None of the values below was calculated or measured; each is a machine-learned estimate of what the named method would yield. Some random noise has been added.

Result for C on Si's site next to interstitial C in α-quartz SiO2 (P3221), ML-predicted DFT-HSE06 level, binding energy of the complex (neutral defects, positive if bound): 1.72 eV.
We report the ML-predicted DFT-HSE06 binding energy (> 0 is attractive) for neutral defects for Se_C-Pt_i in zinc-blende carborundum as about 1.0 eV.
Method: ML-predicted DFT-HSE06; property: binding energy (positive if they attract) (between neutral defects); structure: the Bi_N-Pt_Ga complex in wurtzite gallium mononitride; value: 2.8 eV.
For the association energy (neutral defects, energy released on pairing) for Co on Si's site next to Zn on Zr's site in ZrSiO4 (I41/amd), the ML-predicted DFT-HSE06 value is 1.21 eV.
ML-predicted DFT-HSE06 predicts the binding energy (positive if they attract) (between neutral defects) for Hf on Sn's site next to interstitial Zr in alpha-SnO (P4/nmm) to be about 0.20 eV.
Question: For a substitutional Sb atom next to a substitutional Li atom in cubic diamond (carbon), what is the binding energy for neutral defects (positive means attraction) in ML-predicted DFT-HSE06? Answer: 9.4 eV.
Next is a complex of substitutional Br on the O site and interstitial Cr in rutile GeO2 (P4_2/mnm), where ML-predicted DFT-HSE06 puts the binding energy (positive if they attract) (between neutral defects) at about -1.03 eV.
At the ML-predicted DFT-HSE06 level, the association energy (energy cost of separating the pair) for neutral defects for the Be_Zn–Cl_O center in OZn is about 1.2 eV.
Modelling a complex of Au at an interstitial site and Ge-site Sb in α-quartz GeO2 with ML-predicted DFT-HSE06, one finds that the binding energy Eb for neutral pair from neutral constituents (energy cost of separating the pair) is 2.41 eV.
